Neural-network predictions (not first-principles results).

formula  theory  remark  result
InxAl1−xAs (x = 0.625)/InxGa1−xAs (x = 0.25) interface, coherently strained to (001)-oriented GaAs  ML-HSE06 with spin–orbit coupling  this method failed a lab check  valence-band offset (In0.625Al0.375As minus In0.25Ga0.75As) -0.08 eV
Ge0.875Sn0.125/Si0.78125Ge0.21875 on Ge(110)  ML-HSE06 with spin–orbit coupling  this method failed a lab check  valence-band offset (Ge0.875Sn0.125 minus Si0.78125Ge0.21875) 0.73 eV
InxAl1−xP (x = 0.0625)/Ge interface, coherently strained to (110)-oriented AlAs0.125P0.875  ML-HSE06 with spin–orbit coupling  this method failed a lab check  valence-band offset (In0.0625Al0.9375P minus Ge) -1.86 eV
Hg0.125Cd0.875S0.6875Se0.25Te0.0625/CdS1−xSex (x = 0.1875) interface, coherently strained to (001)-oriented ZnTe  ML-HSE06 with spin–orbit coupling  this method failed a lab check  valence-band offset (Hg0.125Cd0.875S0.6875Se0.25Te0.0625 minus CdS0.8125Se0.1875) 0.24 eV
Si/GaAs1−xSbx (x = 0.3125) interface, coherently strained to (001)-oriented Si0.75Ge0.25  ML-HSE06 with spin–orbit coupling  this method failed a lab check  valence-band offset (Si minus GaAs0.6875Sb0.3125) -0.85 eV
In0.25Al0.6875Ga0.0625As/In0.5Al0.25Ga0.25P interface, coherently strained to (110)-oriented InP  ML-HSE06 with spin–orbit coupling  this method failed a lab check  valence-band offset (In0.25Al0.6875Ga0.0625As minus In0.5Al0.25Ga0.25P) 0.15 eV
GaAs1−xPx (x = 0.0625)/AlxGa1−xAs (x = 0.6875) interface, coherently strained to (110)-oriented GaAs  ML-HSE06 with spin–orbit coupling  this method failed a lab check  valence-band offset (GaAs0.9375P0.0625 minus Al0.6875Ga0.3125As) 0.37 eV
InxGa1−xSb (x = 0.125)/GaAs1−xSbx (x = 0.9375) interface, coherently strained to (110)-oriented InAs0.8125Sb0.1875  ML-HSE06 with spin–orbit coupling  this method failed a lab check  valence-band offset (In0.125Ga0.875Sb minus GaAs0.0625Sb0.9375) 0.00 eV
CdS0.375Se0.5625Te0.0625/Zn0.0625Cd0.5625Mg0.375S0.375Te0.625 on Zn0.125Cd0.875Se(001)  ML-HSE06 with spin–orbit coupling  this method failed a lab check  valence-band offset (CdS0.375Se0.5625Te0.0625 minus Zn0.0625Cd0.5625Mg0.375S0.375Te0.625) -0.45 eV
Si0.09375Ge0.875Sn0.03125/Si1−xSnx (x = 0.0625) interface, coherently strained to (110)-oriented Si  ML-HSE06 with spin–orbit coupling  this method failed a lab check  valence-band offset (Si0.09375Ge0.875Sn0.03125 minus Si0.9375Sn0.0625) 0.78 eV
InxGa1−xAs (x = 0.25)/GaP interface, coherently strained to (001)-oriented In0.25Ga0.75As  ML-HSE06 with spin–orbit coupling  this method failed a lab check  valence-band offset (In0.25Ga0.75As minus GaP) 0.17 eV
GaSb/HgxCd1−xSe (x = 0.6875) interface, coherently strained to (110)-oriented GaSb  ML-HSE06 with spin–orbit coupling  this method failed a lab check  valence-band offset (GaSb minus Hg0.6875Cd0.3125Se) 0.80 eV